According to ML-r²SCAN, Fe8C3Se4F [R-3m] has an elastic constant (C33) of 115 GPa.